Estimates for ideal, clean interfaces

Q: What does ML-predicted r²SCAN+rVV10 give for NbO(110) on top of KI(110) (remark: this method failed a lab check: work of separation)?
A: The work per unit area to separate the interface into two free surfaces is 0.49 J/m².